1. Ni3S4 in bilayer form: ML-r2SCAN+rVV10 (remark: this method failed a lab check) W_sep 0.48 J/m2
2. CuKSe2Zn [I-4m2]: ML-HSE06 enthalpy of formation -0.9 eV atom⁻¹